ML estimates for real and hypothetical materials (not calculations):

Within ML-r2SCAN, Sc$_{5}$CoRu$_{4}$ (P4/mmm) is found to have a spectral reflectance R(λ) at 450 nm of 42 %.
Within ML-r2SCAN, Y$_{7}$ErZn$_{6}$Ge$_{2}$ (P6$_{3}$/mmc) is found to have a spectral reflectance R(λ) at 450 nm of 48 %.
Mn$_{5}$AgB$_{10}$Ir$_{3}$Rh$_{2}$ (P1) was studied in ML-r2SCAN, where its spectral reflectance R(λ) at 450 nm equals 49 %.
Within ML-r2SCAN, Mn$_{4}$SiB$_{2}$ (C2/m) is found to have a spectral reflectance R(λ) at 450 nm of 49 %.
Within ML-r2SCAN, ZrNiPdTi (Pmmm) is found to have a spectral reflectance R(λ) at 450 nm of 47 %.
LaCr2C2 (Fddd) was studied in ML-r2SCAN, where its spectral reflectance R(λ) at 450 nm equals 41 %.
Ba$_{2}$Al$_{3}$V$_{13}$Ga$_{6}$ (R-3m) was studied in ML-r2SCAN, where its spectral reflectance R(λ) at 450 nm equals 52 %.
Within ML-r2SCAN, TaRh6Ga5 (Cmmm) is found to have a spectral reflectance R(λ) at 450 nm of 49 %.
Y$_{3}$Rh$_{8}$Pd (R3m) was studied in ML-r2SCAN, where its spectral reflectance R(λ) at 450 nm equals 60 %.
AuSn$_{3}$As$_{2}$ (Immm) was studied in ML-r2SCAN, where its spectral reflectance R(λ) at 450 nm equals 79 %.
Within ML-r2SCAN, Sr$_{9}$Cd$_{6}$Ni$_{2}$Ge$_{2}$Pd$_{2}$ (Pmmn) is found to have a spectral reflectance R(λ) at 450 nm of 49 %.
Within ML-r2SCAN+rVV10, Ba2Mo2N2As (I4/mmm) is found to have a spectral reflectance R(λ) at 450 nm of 39 %.
Within ML-r2SCAN, Y2Mg2Ti (I4/mmm) is found to have a spectral reflectance R(λ) at 450 nm of 59 %.
Within ML-r2SCAN, GeWAl$_{4}$ (C2/m) is found to have a spectral reflectance R(λ) at 450 nm of 56 %.
W$_{3}$PtTe$_{2}$Se$_{4}$S$_{2}$ (P3m1) was studied in ML-r2SCAN+rVV10, where its spectral reflectance R(λ) at 450 nm equals 41 %.
ordered MgSi$_{0.5}$Ge$_{1.5}$ (P4/mmm) was studied in ML-r2SCAN, where its spectral reflectance R(λ) at 450 nm equals 67 %.
ordered Zn$_{4}$Se$_{0.5}$S$_{2.5}$ (F-43m) was studied in ML-r2SCAN, where its spectral reflectance R(λ) at 450 nm equals 21 %.
Within ML-r2SCAN, V$_{4}$CoIr$_{5}$ (P4/mmm) is found to have a spectral reflectance R(λ) at 450 nm of 63 %.
Hf4InN2S (P-6m2) was studied in ML-r2SCAN, where its spectral reflectance R(λ) at 450 nm equals 52 %.
Within ML-r2SCAN, CeBiS (P4/nmm) is found to have a spectral reflectance R(λ) at 450 nm of 34 %.
Ga$_{2}$LaZn$_{2}$ (C2/c) was studied in ML-r2SCAN, where its spectral reflectance R(λ) at 450 nm equals 58 %.
Within ML-r2SCAN, La$_{10}$Zn$_{9}$Ni$_{9}$Ag$_{8}$ (P1) is found to have a spectral reflectance R(λ) at 450 nm of 55 %.
Ti$_{4}$VB$_{2}$S$_{2}$ (P-6m2) was studied in ML-r2SCAN, where its spectral reflectance R(λ) at 450 nm equals 48 %.
ordered Si$_{2}$W$_{0.5}$Mo$_{2.5}$ (P4/mmm) was studied in ML-r2SCAN, where its spectral reflectance R(λ) at 450 nm equals 52 %.
Hf$_{2}$ZrTlAu$_{2}$Al$_{3}$ (Amm2) was studied in ML-r2SCAN, where its spectral reflectance R(λ) at 450 nm equals 51 %.
Within ML-r2SCAN, La2Y4Si27Bi3 (P312) is found to have a spectral reflectance R(λ) at 450 nm of 51 %.
Within ML-r2SCAN, LaOs3B2 (P6/mmm) is found to have a spectral reflectance R(λ) at 450 nm of 41 %.
Al$_{3}$Ga$_{4}$ (R-3) was studied in ML-r2SCAN, where its spectral reflectance R(λ) at 450 nm equals 90 %.
ordered Hf$_{0.5}$Ti$_{0.5}$Cu (P4/mmm) was studied in ML-r2SCAN, where its spectral reflectance R(λ) at 450 nm equals 43 %.
Within ML-r2SCAN+rVV10, Ca$_{2}$AgAs$_{3}$ (Fmmm) is found to have a spectral reflectance R(λ) at 450 nm of 42 %.
Within ML-r2SCAN, TiTaVAl (P4mm) is found to have a spectral reflectance R(λ) at 450 nm of 53 %.
Within ML-r2SCAN, AuPo$_{2}$S (R-3m) is found to have a spectral reflectance R(λ) at 450 nm of 77 %.